According to ML-r2SCAN meta-GGA, Al8BCr9Re3Si12 (P4132, No. 213) has an energy of formation of -0.2 eV/atom.